RaY2S4 (space group Pnma) by ML-r2SCAN+rVV10 → vibrational free energy (600 K) -150 meV/atom
AgCoSr (space group Pnma) by ML-r²SCAN → vibrational free energy (600 K) -216 meV/atom
F3MnN3O2V2 (space group Cm) by ML-r2SCAN+U → vibrational free energy (600 K) -30 meV/atom
CrS8V3 (space group R-3m) by ML-r2SCAN+rVV10 → vibrational free energy (600 K) -96 meV/atom
LuO7TaTm2 (space group Cmcm) by ML-r²SCAN → vibrational free energy (600 K) -67 meV/atom
KO6TaW (space group Ima2) by ML-r²SCAN → vibrational free energy (600 K) -68 meV/atom
Lu10S24W3 (space group C2) by ML-r²SCAN → vibrational free energy (600 K) -140 meV/atom
Sr5TeS4 (space group I4/m) by ML-r2SCAN+rVV10 → vibrational free energy (600 K) -175 meV/atom